ML-r²SCAN+rVV10 with HSE06 band edges predicts that rhombohedral NaYS2(0001) covered by hexagonal Ti2AlN(0001) (remark: this method failed a lab check) has a φBn of 2.39 eV.